| Crystal | Symmetry | Case | Theory | Remark | Result |
|---|---|---|---|---|---|
| NdNb2N4 | No. 63 | (111) surface plane | ML-r²SCAN | - | WF 3.15 eV |
| AcTcO4F2 | No. 1 | - | ML-r²SCAN | - | shear modulus 16.0 GPa |
| a-SiO2/(Ge,Eu)O_x/a-HfO2 (Ge:Eu = 75:25 in the interlayer) | - | - | ML-r²SCAN | a learned potential made the glass; this method failed a lab check; the HfO2 is largely crystalline | threshold voltage shift -0.176 V |
| PdTe2/1L-InSe junction | - | - | ML-r2SCAN+rVV10 with HSE06 band edges | this method failed a lab check | n-type Schottky barrier height 0.66 eV |
| Sr3Cu4Au2 | No. 12 | (10-1) surface plane | ML-r²SCAN | - | WF 2.99 eV |
| Ag4Mg3Al2 | No. 2 | - | ML-r²SCAN | - | bulk modulus B_0 80 GPa |
| Sc2FeIrZn4 | No. 183 | - | ML-r²SCAN | - | formation enthalpy -0.40 eV atom⁻¹ |
| monolayer TiS3 on Pb(111) | - | - | ML-r2SCAN+rVV10 | - | unrelaxed work of separation W_sep 0.50 J/m^2 |
| Ga0.125In0.875As/Ga0.9375Al0.0625As interface, (001) orientation, at the in-plane lattice constant of InP | - | - | ML-HSE06+SOC | this method failed a lab check | valence band lineup (In0.875Ga0.125As measured from Al0.0625Ga0.9375As) -0.02 eV |
| Zn3BeS4 | No. 121 | substitutional gold impurity at the sulfur site (AuS), at the chemical potential limit most favorable to the defect | ML-r2SCAN with HSE06 band edges | further charges may be stable | defect formation energy at mid-gap 2.38 eV |
| TiAl3(112) on a trigonal SiO2(10-10) substrate | - | - | ML-r2SCAN+rVV10 | this method failed a lab check | W_sep 2.58 J/m^2 |
| CaY4Ge4Te | No. 59 | - | ML-r²SCAN | - | shear modulus 45.6 GPa |
| R-3m KTbS2(10-14) on Pm-3m BaSnO3(100), fit 2 | - | - | ML-r2SCAN+rVV10 | this method failed a lab check | W_sep 1.70 J/m^2 |
| PmZn2Al2 | I4/mmm | (100) surface | ML-r²SCAN | - | WF 4.08 eV |
| Zr2Rh/ZnTe(110) contact | - | - | ML-r²SCAN | - | areal energy density of the interface 0.21 J/m^2 |
| BeZnP4 | No. 19 | zinc on the beryllium site (ZnBe), at the chemical potential limit most favorable to the defect | ML-r2SCAN with HSE06 band edges | further charges may be stable | defect formation energy at mid-gap 0.03 eV |
| Mn10Co5Ge3P2 | No. 47 | - | ML-r²SCAN | - | bulk modulus B_0 131 GPa |
| a-Dy0.5Ti0.5O1.07N0.46 on top of GaN | - | - | ML-r2SCAN with hybrid band edges | a learned potential made the glass; this method failed a lab check; 4f levels left out | electron injection barrier 0.63 eV |
| a-Si0.31As0.18Se0.51 | - | - | an ML model of a learned potential | - | mass density 3.30 g/cm^3 |
| YW2MoO8 | No. 13 | - | ML-r2SCAN+U | - | predicted energy band gap 1.66 eV |
| Pb15Zr4Ge12SnO48 | No. 160 | - | ML-HSE | - | predicted energy band gap 3.47 eV |
| KNbO3/SrHfO3 interface, (001) orientation, at the in-plane lattice constant of LaAl0.75Y0.25O3 | - | - | an ML model of a dielectric-dependent hybrid+SOC | this method failed a lab check | conduction band lineup (SrHfO3 measured from KNbO3) 3.11 eV |
| HfZn2 on Si(111), with segregated N | - | - | ML-r²SCAN | - | areal energy density of the interface -0.01 J/m^2 |
| Zr3Cu16Si3Rh2 | No. 123 | neutral copper vacancy defect (VCu), Cu-rich limit | ML-r²SCAN | - | formation energy 0.79 eV |
| Al3Mo on amorphous ZrO2 | - | - | ML-r²SCAN | a learned potential made the glass; this method failed a lab check | effective metal work function 3.68 eV |
| a-P0.54Al0.37Si0.09O2.085 | - | - | ML-r2SCAN+rVV10 | a learned potential made the glass | formation energy -2.72 eV atom⁻¹ |
| Ti3Cu4 on SiGe(110) | - | - | ML-r2SCAN with HSE06 band edges | this method failed a lab check | n-type Schottky barrier height 0.57 eV |
| Y3Pd4As4 | No. 71 | - | ML-r2SCAN+rVV10 | - | bulk modulus B_0 123 GPa |
| Sr2Zn2As3 | C2/m | (710) surface, from the bulk band edges | ML-HSE | - | ionization potential 3.45 eV |
| ZrIr3(111) on a Ti3AlC2(0001) substrate | - | - | ML-r2SCAN+rVV10 | this method failed a lab check | W_sep 5.53 J/m^2 |
| NbRhBZn | P4mm | - | ML-r²SCAN | - | plasma energy ħω_p 4.66 eV |
| K6MgCd4Te8 | No. 62 | - | ML-r2SCAN+rVV10 | - | effective mass of electrons 0.235 m_0 |